Rough figures, taken from calculations and perturbed at random

Hf on Al's site next to N on O's site in theta-Al2O3 (C2/m) was studied in approximate DFT-HSE06, where its E_c − ε(0/1+) equals 4.93 eV. Within approximate DFT-HSE06, Al on Zr's site next to N on O's site in HfZrO4 (Pc) (an ordered alloy) (remark: the host may rearrange around Al_Zr–N_O(+4)) is found to have an E_c − ε(3+/4+) of 4.54 eV. Within approximate DFT-HSE06, the vacancy–Fe complex (v_O–Fe_Ti) in tetragonal strontium titanium trioxide (No. 140) (remark: sensitive to the host's soft mode; the perfect host can distort, which the reference lacks) is found to have an E_c − ε(1+/2+) of 2.73 eV. The Sr–N complex (Sr_Hf–N_O) in monoclinic hafnium(IV) oxide (No. 14) was studied in approximate DFT-HSE06, where its E_c − ε(2+/3+) equals 4.58 eV. The Ti–Be complex (Ti_Ga–Be_Ga) in monoclinic gallium sesquioxide was studied in approximate DFT-HSE06, where its E_c − ε(1-/0) equals 0.24 eV. Within approximate DFT-HSE06, the vacancy–S complex (v_As–S_As) in GaAs (gallium monoarsenide) (remark: the host may rearrange around S_As–v_As(0); S_As–v_As(-1) can rearrange into a lower defect; the host may rearrange around S_As–v_As(-1); S_As–v_As can rearrange into a lower defect) is found to have an E_c − ε(1-/0) of 0.18 eV. Within approximate DFT-HSE06, Ge on Si's site next to interstitial C in 4H-SiC (P63mc) is found to have an E_c − ε(2-/1-) of 0.53 eV. Within approximate DFT-HSE06, the N–La complex (N_O–La_Zr) in zircon (ZrSiO4) (remark: La_Zr–N_O(+3) may not be converged; the host may rearrange around La_Zr–N_O(+3)) is found to have an E_c − ε(1+/3+) of 5.4 eV.